ML estimates for real and hypothetical materials (not simulated directly)

- HfTaB2 (Amm2): ML-r²SCAN bulk modulus B 246 GPa
- cobalt carbide (Co₂C₇) (P-31m, #162): ML-r²SCAN bulk modulus B 243 GPa
- La₃Ce₃Ga₆Pt₁₆ intermetallic (Pmma, #51): ML-r²SCAN bulk modulus B 142 GPa
- Mn₃Al₂Si₂Au₂ (P2/m, #10): ML-r²SCAN bulk modulus B 103 GPa
- Sc5Nb3Mo2B14C3 (P3m1): ML-r²SCAN bulk modulus B 252 GPa
- AsRuTeO₆ (P2₁2₁2, #18): ML-r2SCAN+U+rVV10 bulk modulus B 73 GPa
- Si₂MoN₄ (R3m, #160): ML-r²SCAN bulk modulus B 105 GPa
- Ba3Cu2Sb4 (C2/m): ML-r2SCAN+rVV10 bulk modulus B 43.7 GPa
- Sc3BiP2 (P63/mmc): ML-r²SCAN bulk modulus B 88 GPa
- AgCu₂TaTe₂S₂ (Cmm2, #35): ML-r²SCAN bulk modulus B 32.1 GPa
- Cu₆PtRh intermetallic (I4/mmm, #139): ML-r²SCAN bulk modulus B 186 GPa
- Sr2MgBr6 (P21/c): ML-r2SCAN+rVV10 bulk modulus B 26.2 GPa
- C₂₁H₁₄O₂Se (P1, #1): ML-r2SCAN+rVV10 bulk modulus B 11.4 GPa
- Cu₂Ni₃PPd₃ (P-62m, #189): ML-r²SCAN bulk modulus B 187 GPa
- calcium gold silver antimonide (Ca₂Au₃AgSb₄) (P-4m2, #115): ML-r²SCAN bulk modulus B 69 GPa
- yttrium erbium scandium arsenide (Y₆ErScAs₈) (Pm-3m, #221): ML-r²SCAN bulk modulus B 83 GPa